formula	symmetry	functional	electron density-of-states effective mass [mₑ]
CsTi2Tl4CdF15	C2/m	ML-r2SCAN	19.1
Sn4GeSe6	Cc	ML-r2SCAN+rVV10	1.96
FrKCo2Cl6	Pbca	ML-r2SCAN+U	20.8
LiZnScF6	I23	ML-r2SCAN+U	6.8
HgY2Te3S	P1	ML-r2SCAN+rVV10	0.54
CsKH2	P4/nmm	ML-r2SCAN	1.03
C16H11PN2O4	P-1	ML-r2SCAN+rVV10	7.2
Hf2Si2Sb2RuRh2	F-43m	ML-r2SCAN	1.04
KRb2NaAl4H16	Pm	ML-r2SCAN	1.11
Mn2BiO4	Imma	ML-r2SCAN+U	1.04
Sb7AsH15C7O6	P-1	ML-r2SCAN+rVV10	2.60
Ag2Bi2USe6	C2/m	ML-r2SCAN+rVV10	7.9
CsEu4Ge2I13	C2	ML-r2SCAN+rVV10	1.01
Hg2TeS2F2	P2/c	ML-r2SCAN+rVV10	1.18
La7Mo7O30	P-1	ML-r2SCAN+U	5.9
RbVO2(SO4)	Pbcm	ML-r2SCAN	7.6
Fe7(AsCa4)6	P-1	ML-r2SCAN+U	1.58
Pb2B5O9I	Pnn2	ML-r2SCAN	3.1
Au2InAlS4	I-4	ML-r2SCAN+rVV10	0.117
Li3Sc2YSe6	C2/m	ML-r2SCAN	1.26
P2H4N8O2Rb2	P21/c	ML-r2SCAN+rVV10	0.74
K4CuAuAs2	C2/m	ML-r2SCAN+rVV10	0.57
Cd3TeSe2	P3m1	ML-r2SCAN+rVV10	0.087
C17H13CaClB3S	P-1	ML-r2SCAN+rVV10	4.4